orthorhombic LaScGa (Imma, orthorhombic) by ML-r2SCAN → elastic modulus c33 89 GPa
orthorhombic Sr₆In₅Al (Cmmm, orthorhombic) by ML-r2SCAN → elastic modulus c33 42 GPa
Y3TiAg3 (C2/m) by ML-r2SCAN → elastic modulus c33 93 GPa
tetragonal Mn₂Fe₆Ir₂₄Pt (P4/mmm, tetragonal) by ML-r2SCAN → elastic modulus c33 456 GPa